## PtHgCuO4 (space group Imma, #74), (010) surface plane, from the bulk band edges
ML-DFT-HSE06 results
ionization potential (IP): 6.53 eV

## NbAgCs2Se4 (space group R3m, #160)
ML-DD-RSH-CAM with spin-orbit coupling results
predicted VBM–CBM gap: 3.56 eV

## AlGaIn2SiTe4 (space group P1, #1), Mg_Al defect
ML-DD-RSH-CAM results
remark: further charges may be stable
E(-/0) - E_VBM: 0.07 eV

## TiRb2Te3 (space group P1, #1), (1-11) surface plane
ML-r2SCAN+rVV10 results
specific surface energy: 0.25 J/m^2